Machine-learning estimates, not calculations

According to ML-estimated r2SCAN, vacancy-mediated Zn diffusion in Ga2O3 in C2/m (β-phase, on Ga's site, paired with a vacancy of Ga, charge -3) has a migration barrier of 2.17 eV. At the surrogate r2SCAN level, N interstitial with charge +2 in SiC in P63mc (4H) shows a diffusion barrier of 2.25 eV.